Properties predicted by machine learning for possibly hypothetical materials (not simulated directly)

crystal, symmetry, theory, predicted VBM–CBM gap [eV]
Hf5Ti10WO32, P3, ML-r²SCAN+D4, 0.41